| compound | symmetry | method | maximum theoretical PV efficiency for a 0.5-micrometer-thick absorber (direct absorption only) [%] |
|---|---|---|---|
| Ra2SrCaSb2O | Immm | ML-r²SCAN+rVV10 shifted to the HSE06 gap | 30 |
| strontium lutetium iron oxide (SrLu₂Fe₂O₇) | I4/mmm | ML-r²SCAN+U shifted to the HSE06 gap | 0 |
| rubidium manganese ytterbium chloride (RbMnYbCl₄) | P2₁/m | ML-r²SCAN+U+rVV10 shifted to the HSE06 gap | 3 |
| K₃SbSe₄ | Pnma | ML-r²SCAN+rVV10 shifted to the HSE06 gap | 12 |
| niobium vanadium oxide (NbV₃O₁₀) | I4/mmm | ML-r²SCAN+rVV10 shifted to the HSE06 gap | 6 |
| yttrium iron scandium oxide (YFeSc₂O₆) | P1 | ML-r²SCAN+U shifted to the HSE06 gap | 0 |
| NaNpO₆P | P1̄ | ML-r²SCAN shifted to the HSE06 gap | 0 |
| MoSc₂Zr₃Sr₃O₁₅ | C2 | ML-r²SCAN shifted to the HSE06 gap | 0 |
| ordered In₀.₅Ga₁.₅O₃ | Pbca | ML-r²SCAN shifted to the HSE06 gap | 0 |
| Na3Tl3MnO8 | C2/m | ML-r²SCAN shifted to the HSE06 gap | 6 |
| NpHIBr | R3m | ML-r²SCAN+rVV10 shifted to the HSE06 gap | 2 |
| BaGeS₃ | C2/c | ML-r²SCAN+rVV10 shifted to the HSE06 gap | 2 |
| Si₁₆H₁₀BrF₃P₂O | P1̄ | ML-r²SCAN+rVV10 shifted to the HSE06 gap | 8 |
| potassium lithium beryllium hydride (KLiBeH₄) | P2₁/m | ML-r²SCAN shifted to the HSE06 gap | 0 |
| Ti₅Cr₃Ba₃Sr₅O₂₄ | P1 | ML-r²SCAN+U shifted to the HSE06 gap | 19 |
| Cu2SiH16C6Br4N | Pmmn | ML-r²SCAN+rVV10 shifted to the HSE06 gap | 9 |